Output of a DFT surrogate for materials that may not exist (not simulated directly)

ML-r2SCAN on a learned potential's paths gives vacancy-mediated vanadium self-diffusion in cubic V$_3$Fe [#223] (path: the easiest) a migration barrier of 0.5 eV. ML-r2SCAN on a learned potential's paths gives vacancy-mediated nitrogen self-diffusion in cubic ordered Sc$_{0.125}$Al$_{0.875}$N [#225] (path: the easiest) a migration barrier of 3.1 eV. ML-HSE06 on a learned potential's paths predicts that vacancy-mediated oxygen self-diffusion in pyrochlore gadolinium zirconate (ion charge: -2, path: the easiest) has a migration barrier of 0.6 eV. ML-HSE06 on a learned potential's paths gives migration of the gold interstitial in tetragonal AuCS$_2$ [#122] (ion charge: 1, path: the easiest) a migration barrier of 0.2 eV. ML-HSE06 on a learned potential's paths predicts that vacancy-mediated silicon self-diffusion in orthorhombic BaAu$_2$SiS$_4$ [#20] (ion charge: 1, path: the easiest) has a migration barrier of 1.5 eV. ML-r2SCAN on a learned potential's paths predicts that vacancy-mediated oxygen self-diffusion in monoclinic C$_9$H$_7$NO$_4$Zn [#15] (ion charge: -2, path: the easiest) has a migration barrier of 1.4 eV. ML-r2SCAN on a learned potential's paths gives vacancy-mediated oxygen self-diffusion in orthorhombic Sc$_2$InO [#63] (path: the easiest) a migration barrier of 2.4 eV. ML-HSE06 on a learned potential's paths gives Zn migration by the interstitial mechanism in TiZn4Ga2N6 [R3] (charge: 2, path: the easiest) a migration barrier of 0.4 eV. ML-r2SCAN on a learned potential's paths predicts that migration of the bismuth interstitial in tetragonal BiVO$_4$ (bismuth vanadium tetraoxide) [#141] (ion charge: 3, path: the easiest) has a migration barrier of 0.9 eV. ML-r2SCAN+rVV10 on a learned potential's paths gives vacancy-mediated zirconium self-diffusion in rhombohedral K$_3$Sc$_3$ZrS$_8$ [#166] (ion charge: 1, path: the easiest) a migration barrier of 1.7 eV. ML-r2SCAN on a learned potential's paths gives I migration by the vacancy mechanism in Y3Si2S8I [C2/c] (charge: -1, path: the easiest) a migration barrier of 1.6 eV. ML-r2SCAN on a learned potential's paths gives vacancy-mediated oxygen self-diffusion in orthorhombic SrV$_2$O$_6$ (strontium metavanadate) [#55] (ion charge: -2, path: the easiest) a migration barrier of 0.4 eV.